Properties predicted by machine learning for real and hypothetical materials (not simulated directly):

triclinic ZnGaRhO<sub>4</sub> in P-1 was studied in ML-r²SCAN + spin-orbit coupling, where its spin splitting of the conduction band equals 0.0 meV. Within ML-r²SCAN + spin-orbit coupling, monoclinic CsFe<sub>3</sub>O<sub>5</sub> in P2<sub>1</sub>/c is found to have a spin splitting of the conduction band of 0.0 meV. monoclinic MgAu<sub>2</sub>MnO<sub>6</sub> in C2/c was studied in ML-r²SCAN + spin-orbit coupling, where its spin splitting of the conduction band equals 0.0 meV. Within ML-r²SCAN + spin-orbit coupling, monoclinic BaGa<sub>2</sub>WO<sub>6</sub> in C2/c is found to have a spin splitting of the conduction band of 0.0 meV. triclinic C<sub>10</sub>H<sub>9</sub>I<sub>3</sub>N<sub>2</sub> in P-1 was studied in ML-r²SCAN + spin-orbit coupling, where its spin splitting of the conduction band equals 0.0 meV. Within ML-r²SCAN + spin-orbit coupling, trigonal Ca<sub>3</sub>AuI<sub>5</sub> in P-3m1 is found to have a spin splitting of the conduction band of 0.0 meV. Within ML-r²SCAN + spin-orbit coupling, triclinic NaLiScAgCl<sub>6</sub> in P1 is found to have a spin splitting of the conduction band of 0.2 meV. Within ML-r²SCAN + spin-orbit coupling, Se8H9N3 in P21/c is found to have a spin splitting of the conduction band of 0.0 meV. Sr2PtSnO6 in R-3m was studied in ML-r²SCAN + spin-orbit coupling, where its spin splitting of the conduction band equals 0.0 meV. monoclinic Ba<sub>6</sub>LaEr<sub>2</sub>Ta<sub>3</sub>S<sub>18</sub> in P2<sub>1</sub>/c was studied in ML-r²SCAN + spin-orbit coupling, where its spin splitting of the conduction band equals 0.0 meV. Within ML-r²SCAN + spin-orbit coupling, monoclinic VAg<sub>3</sub>Sb<sub>4</sub>S<sub>7</sub>Br<sub>4</sub>O in Cm is found to have a spin splitting of the conduction band of 3.3 meV. Within ML-r²SCAN + spin-orbit coupling, Ga14H14N4Sn2 in P21/c is found to have a spin splitting of the conduction band of 0.0 meV. Within ML-r²SCAN + spin-orbit coupling, tetragonal KTa<sub>3</sub>Bi<sub>4</sub>O<sub>14</sub> in P4/nmm is found to have a spin splitting of the conduction band of 0.0 meV. triclinic C<sub>10</sub>H<sub>16</sub>N<sub>2</sub>O<sub>8</sub>Sr in P1 was studied in ML-r²SCAN + spin-orbit coupling, where its spin splitting of the conduction band equals 0.0 meV. Within ML-r²SCAN + spin-orbit coupling, Rb2AsOF5 in I4mm is found to have a spin splitting of the conduction band of 0.0 meV. monoclinic InGe<sub>2</sub>Sb<sub>3</sub>Te<sub>9</sub> in C2 was studied in ML-r²SCAN + spin-orbit coupling, where its spin splitting of the conduction band equals 41.5 meV. Within ML-r²SCAN + spin-orbit coupling, orthorhombic Rb<sub>2</sub>LiAlAs<sub>2</sub> in Ibam is found to have a spin splitting of the conduction band of 0.0 meV. Within ML-r²SCAN + spin-orbit coupling, InMnS7Y3 in P63, no. 173 is found to have a spin splitting of the conduction band of 1.2 meV. Within ML-r²SCAN + spin-orbit coupling, rhombohedral PbCd<sub>2</sub>I<sub>6</sub> in R-3m is found to have a spin splitting of the conduction band of 0.0 meV. MgSeO4 in Pnc2 was studied in ML-r²SCAN + spin-orbit coupling, where its spin splitting of the conduction band equals 0.0 meV. Within ML-r²SCAN + spin-orbit coupling, TlNbO3 in P21/c is found to have a spin splitting of the conduction band of 0.0 meV. Within ML-r²SCAN + spin-orbit coupling, monoclinic P<sub>26</sub>H<sub>30</sub>O<sub>19</sub> in C2 is found to have a spin splitting of the conduction band of 0.0 meV. Within ML-r²SCAN + spin-orbit coupling, monoclinic Zn<sub>24</sub>NbV<sub>15</sub>O<sub>64</sub> in Cm is found to have a spin splitting of the conduction band of 0.0 meV. Within ML-r²SCAN + spin-orbit coupling, orthorhombic Rb<sub>2</sub>BiIO<sub>6</sub> in Pnnm is found to have a spin splitting of the conduction band of 0.0 meV.